Approximate values from a learned model for possibly hypothetical materials (not first-principles results)

crystal & space group & method & lowest free-carrier plasma energy [eV] \\
\hline
Ca$_6$Ag$_5$Pd intermetallic & Cmmm, #65 & ML-r2SCAN & 5.57 \\
La$_2$RhIr intermetallic & Cm, #8 & ML-r2SCAN & 2.18 \\
La$_6$Ir$_3$Pt intermetallic & R3, #146 & ML-r2SCAN & 2.04 \\
V5TiCr6 & Cmmm & ML-r2SCAN & 4.70 \\
Sc$_2$FeBN & P4/mmm, #123 & ML-r2SCAN & 2.52 \\
Ca6Y6Cr3In23Ir8 & P-6m2 & ML-r2SCAN & 1.17 \\
Zr$_6$Ni$_5$Sn intermetallic & Immm, #71 & ML-r2SCAN & 2.48 \\
Ba$_2$Nb$_4$La intermetallic & P3m1, #156 & ML-r2SCAN & 1.69 \\